Estimates for ideal, clean interfaces

| Crystal | Functional | Remark | Interface separation energy [J/m²] |
|---|---|---|---|
| Pmn21 WTe2(001) on Fm-3m SrF2(111) | surrogate r2SCAN+rVV10 | this method failed a lab check: work of separation | 0.24 |
| cubic CdSe (110) on top of HgCdO2 (11-1) | surrogate r2SCAN+rVV10 | - | 0.55 |
| Cd (10-10) on top of SrS2 (112) | surrogate r2SCAN+rVV10 | this method failed a lab check: work of separation | 0.77 |
| hexagonal C (0001) on top of Pd13Te3 (100) | surrogate r2SCAN+rVV10 | - | 0.72 |